# Neural-network predictions for known or invented materials (not simulated directly)

Task: estimate the ML-r²SCAN result for the (301) facet of Rh4CrSb12 (space group Im-3).
Answer: surface energy γ 0.88 J/m²